Estimates from a network trained on simulations (not calculations):

[ML-r2SCAN+rVV10] BL VSbS4 (remark: this method failed a lab check): work of separation = 0.28 J/m²
[ML-r2SCAN+rVV10] bilayer SbI3 (remark: this method failed a lab check): work of separation = 0.19 J/m²
[ML-r2SCAN+rVV10] BL Sb4Te3Se3 (remark: this method failed a lab check): work of separation = 0.31 J/m²
[ML-r2SCAN+rVV10] BL TiTeSe (remark: this method failed a lab check): work of separation = 0.33 J/m²
[ML-r2SCAN+rVV10] BL PdBr2 (remark: this method failed a lab check): work of separation = 0.26 J/m²
[ML-r2SCAN+rVV10] bilayer CoO2 (remark: this method failed a lab check): work of separation = 0.38 J/m²
[ML-r2SCAN+rVV10] BL As3Se4 (remark: this method failed a lab check): work of separation = 0.32 J/m²
[ML-r2SCAN+rVV10] BL TaSe3 (remark: this method failed a lab check): work of separation = 0.38 J/m²